Rough figures, taken from calculations and perturbed at random

Within approximate HSE, He migration by the interstitial mechanism in CdTe (F-43m) (zinc-blende, charge 0) is found to have a 3D migration barrier of 0.05 eV.
Diffusion of interstitial platinum in orthorhombic YF3 (Pnma) (+2 charge state) was studied in approximate HSE, where its energy barrier for migration along [0 1 0] equals 1.68 eV.
Within approximate HSE, diffusion of interstitial gold in zincblende BN (F-43m) (-1 charge state) is found to have a 3D migration barrier of 5.44 eV.
Within approximate HSE, V_Sc-mediated In_Sc diffusion in bixbyite Sc2O3 (Ia-3) (-3 charge state) is found to have a 3D migration barrier of 2.59 eV.
Diffusion of interstitial hydrogen in 3C-SiC (F-43m) (+1 charge state) was studied in approximate r²SCAN, where its 3D migration barrier equals 0.36 eV.
Within approximate HSE, diffusion of interstitial indium in diamond-cubic C (Fd-3m) (+1 charge state) (remark: In r2SCAN a form with the displaced host atom further from the guest, or the host further rearranged, lies up to 0.6 eV below the lowest compact form; At the highest saddle the closed shell isn't the lowest electronic state; If the spin changes on the way, to 2 unpaired electrons, the barrier in r2SCAN could be as low as 4.68 eV; If the spin changes on the way, to 2 unpaired electrons, the barrier in HSE06 could be as low as 4.81 eV) is found to have a 3D migration barrier of 4.73 eV.
Au migration by the interstitial mechanism in BeO (P63mc) (wurtzite, charge -1) was studied in approximate r²SCAN (remark: In r2SCAN a form with the displaced host atom further from the guest, or the host further rearranged, lies up to 0.3 eV below the lowest compact form), where its (0 0 1) in-plane migration barrier equals 1.56 eV.
V_O-mediated F_O diffusion in corundum Al2O3 (R-3c) (+1 charge state) was studied in approximate HSE (remark: At the highest saddle the closed shell isn't the lowest electronic state), where its 3D migration barrier equals 4.56 eV.
V_O-mediated C_O diffusion in zircon-type ZrSiO4 (I41/amd) (neutral) was studied in approximate r²SCAN (remark: In r2SCAN a form with the empty site further from the guest, or the host further rearranged, lies up to 0.8 eV below the lowest compact form), where its energy barrier for migration along [1 0 0] equals 2.02 eV.
Au migration by the interstitial mechanism in InP (F-43m) (zinc-blende, charge +1) was studied in approximate r²SCAN, where its 3D migration barrier equals 0.22 eV.
Br migration by the interstitial mechanism in La2O3 (P-3m1) (hexagonal, charge +1) was studied in approximate r²SCAN, where its (0 0 1) in-plane migration barrier equals 1.98 eV.
Within approximate r²SCAN, diffusion of interstitial gold in monoclinic ZrO2 (P21/c) (+3 charge state) is found to have a (1 0 0) in-plane migration barrier of 3.84 eV.
Within approximate HSE, diffusion of interstitial bromine in MgO (+1 charge state) (remark: The lowest form's or the saddle's largest moves, in the smaller cell and then in HSE06, add up to over 0.8 Å, so HSE06's value is less sure) is found to have a 3D migration barrier of 2.32 eV.
Diffusion of interstitial helium in cuprite Cu2O (Pn-3m) (neutral) was studied in approximate HSE, where its 3D migration barrier equals 0.03 eV.
V_Ge-mediated B_Ge diffusion in Ge (-1 charge state) was studied in approximate r²SCAN (remark: At the lowest form or the saddle a carrier is only weakly bound, and spreads over much of the supercell), where its 3D migration barrier equals 2.75 eV.
Diffusion of interstitial manganese in rutile SnO2 (P42/mnm) (+3 charge state, unpaired electrons: 4) was studied in approximate r²SCAN, where its energy barrier for migration along [0 0 1] equals 0.96 eV.
Within approximate r²SCAN, diffusion of interstitial sodium in ZnSe (+1 charge state) is found to have a 3D migration barrier of 1.4 eV.
Diffusion of interstitial lithium in ordered crystalline InGaZnO4 (P2/m) (+1 charge state) was studied in approximate HSE, where its energy barrier for migration along [0 1 0] equals 0.5 eV.
Within approximate r²SCAN, V_O-mediated F_O diffusion in α-quartz GeO2 (P3121) (+3 charge state) (remark: The guest and the vacancy have formal charges of one sign, so they may repel, and be kept together only by the definition; In r2SCAN a form with the empty site further from the guest, or the host further rearranged, lies up to 0.2 eV below the lowest compact form) is found to have an energy barrier for migration along [0 0 1] of 2.26 eV.
Within approximate r²SCAN, diffusion of interstitial carbon in GaSb (neutral) is found to have a 3D migration barrier of 0.19 eV.
Diffusion of interstitial beryllium in bulk 2H-WS2 (P63/mmc) (+2 charge state) was studied in approximate r²SCAN, where its (0 0 1) in-plane migration barrier equals 1.09 eV.